Approximate values from a learned model for possibly hypothetical materials.

Formula & Space group & Case & Functional & Remark & Result \\
\hline
Ga$_{4}$Ba$_{3}$O$_{9}$ (0001) & #166 & from the bulk band edges & ML-HSE06 hybrid DFT & - & ionization potential (IP) 5.2 eV \\
CuIn4Ga & Cmmm & - & ML-HSE06 hybrid DFT & - & predicted energy gap 0.0 eV \\
HfCa$_{2}$O$_{4}$ & #55 & substitutional vanadium impurity at the Hf site & ML-r²SCAN with HSE06 band edges & further charges may be stable & acceptor level (0/-) above E$_{v}$ 3.4 eV \\
amorphous Ta33Hf29Fe24Si14 oxide & - & - & ML-r²SCAN+rVV10 & a learned potential made the glass & mass density 7.0 g/cm^3 \\
Cu3Ni4O7 & P1 & (111) surface & ML-r²SCAN+U & - & surface energy γ 1.1 J m⁻² \\
Nd3CuSnS7 & P63 & temperature: 300 & ML-r2SCAN meta-GGA & - & isotopically pure average lattice thermal conductivity at 300 K (r2SCAN, BTE) 1.6 W m-1 K-1 \\
Li4MnNbW2O12 & P1 & O vacancy & ML-HSE06 hybrid DFT & further charges may be stable & acceptor level (0/-) above E$_{v}$ 2.7 eV \\
Al$_{5}$Fe$_{6}$V & #65 & - & ML-r2SCAN meta-GGA & - & unscreened plasma frequency 2.3 eV \\